Machine-learning estimates, not calculations

ML-predicted HSE06 run on monoclinic HfO2 [P21/c], N on the O sublattice in the first coordination shell of the Se-on-O substitution finished: charge-conserving binding energy for N_O(+1) + Se_O(+2) → N_O–Se_O(+3) = 2.03 eV
ML-predicted HSE06 run on hexagonal La2O3, Cl at an interstitial site as a nearest neighbour of Fe at an interstitial site (remark: shallow levels aren't counted) finished: location of ε(+3/+2) above the valence band edge = 2.26 eV
ML-estimated HSE06 run on 4H-SiC [P63mc], complex of a Cl_Si substitution and an extra, interstitial chlorine atom finished: energy gain upon Cl_Si(0) + Cl_i(+1) → Cl_Si–Cl_i(+1) = 1.87 eV
ML-HSE06 run on zinc-blende GaP, S on the P site beside Li replacing a Ga atom finished: equilibrium binding energy at the conduction band's bottom = 1.32 eV
estimated HSE06 run on β-Ga2O3 [C2/m], In_Ga-Lu_Ga complex finished: binding energy (positive if they attract) (In_Ga(0) + Lu_Ga(0) → In_Ga–Lu_Ga(0)) = -0.02 eV
estimated HSE06 run on monoclinic ZrO2, complex of a Co interstitial and an extra, interstitial O atom finished: binding energy (positive if they attract) (between neutral defects) = 2.97 eV
ML-HSE06 run on alpha-Al2O3, Be on the Al sublattice as a nearest neighbour of the Cu interstitial (remark: shallow levels aren't counted) finished: +2/+1 level below the conduction band minimum = 6.93 eV
ML-predicted HSE06 run on α-quartz SiO2, Ag_Si-C_O complex finished: neutral binding energy = 6.37 eV
estimated HSE06 run on SiGe, ordered as zinc blende (the real alloy is random), complex of a Li_Ge substitution and a magnesium atom occupying a silicon site (remark: shallow levels aren't counted) finished: -1/-2 transition level relative to the CBM (downward) = 0.45 eV
ML-predicted HSE06 run on bixbyite In2O3, aluminum substituting for indium next to lanthanum at an indium site (remark: shallow levels aren't counted) finished: transition level above valence band (+1/0) = 0.63 eV
ML-estimated r2SCAN run on YOF [R-3m], Cr atom at an interstitial site, q = +1, rhombohedral finished: migration barrier = 1.98 eV
ML-predicted r2SCAN run on silicon, C on the Si site paired with a Si vacancy [-2] finished: migration energy = 2.52 eV
ML-estimated HSE06 run on zinc-blende GaSb [F-43m], Ga on Sb's site next to In on Ga's site finished: charge-conserving binding energy for Ga_Sb(-2) + In_Ga(0) → Ga_Sb–In_Ga(-2) = 0.13 eV
estimated HSE06 run on diamond, nearest-neighbour pair of one Au atom in place of a host C atom and Ge substituting for C (remark: shallow levels aren't counted) finished: E_C − ε(-1/-2) = 0.31 eV
ML-estimated r2SCAN run on bulk 2H-WSe2, F interstitial carrying total charge +1 finished: migration enthalpy = 1.34 eV
surrogate HSE06 run on C-type Y2O3, F in place of one O atom paired with a Mn interstitial finished: binding energy (positive if they attract) (F_O(+1) + Mn_i(+3) → F_O–Mn_i(+4)) = -0.86 eV
ML-estimated r2SCAN run on ZnSe [F-43m], antimony migration by the interstitial mechanism, zinc-blende, charge -1 finished: migration barrier = 0.68 eV
ML-HSE06 run on cubic BAs [F-43m], Zr on the B site paired with interstitial Cr finished: energy lowering upon pairing, Zr_B(+1) + Cr_i(+1) → Zr_B–Cr_i(+2) = -0.15 eV
ML-HSE06 run on wurtzite BeO, extra, interstitial K atom beside substitutional Mg on the Be sublattice finished: binding energy for E_F pinned at the conduction band's bottom = 0.7 eV
surrogate HSE06 run on zircon-type ZrSiO4, In on Si's site next to Y on Si's site finished: charge-conserving binding energy for In_Si(-1) + Y_Si(0) → In_Si–Y_Si(-1) = 0.11 eV
estimated HSE06 run on anatase (TiO2), 1NN complex of substitutional C on the O site with the Cu_i defect (remark: shallow levels aren't counted) finished: ε(+5/+3) referenced to the valence band edge = 2.96 eV
ML-HSE06 run on CaF2 [Fm-3m], Zr on Ca's site next to interstitial F (remark: shallow levels aren't counted) finished: transition level for +2/+1 relative to the VBM = 0.82 eV
ML-estimated HSE06 run on wurtzite AlN [P63mc], La_Al-Li_Al complex finished: binding energy in the neutral charge state = 0.86 eV
ML-HSE06 run on hexagonal GaN, O at a site normally held by N adjacent to a single Cl atom replacing N (remark: shallow levels aren't counted) finished: +3/+1 charge-state transition energy above the VBM = 2.5 eV